Estimates, from a fitted model

Columns: ML-estimated energy gap [eV]; ML-estimated formation enthalpy [eV/atom]; ML-estimated Debye temperature [K]; ML-estimated polycrystalline bulk modulus [GPa]; ML-estimated static dielectric constant
Ca0.75Ba0.25F2, 10.87 -4.24 418 72 7.7
BaSr2WO6, 3.67 -2.96 325 108 22.2
Cd1.94Sr0.06BiVO6, 2.74 -1.76 296 84 15.1
LiCa2SiSbO7, 5.19 -2.82 537 107 12.3
SrZnSeO, 3.07 -2.03 286 65 10.4
Li3NbOS3, 3.27 -1.64 310 28.4 7.3
rhombohedral Cu0.01Bi2Te2O0.99S0.01 (R-3m), 0.40 -0.50 154 44.6 119
Dy0.5Ho0.5GdO3, 5.37 -3.82 386 146 18.8
Rb2Pt0.6Pd0.4Br4, 1.56 -1.36 126 13.0 5.4
YCoSeO, 0.97 -2.06 265 81 18.2
Rb2Ti0.9Hf0.1I6, 1.00 -1.27 109 11.8 9.5
Tl2SnAs1.7In0.3Se6, 1.17 -0.33 149 23.1 34.4
Ni0.75Be0.25H8SO8, 4.95 -1.26 430 31.8 5.1
NaCl0.99Br0.01, 8.35 -2.14 312 25.1 5.7
SnBi3.3Sb0.7Te7, 0.20 -0.22 154 36.5 165
CsI2.6GeF0.4, 1.76 -1.11 124 13.1 14.7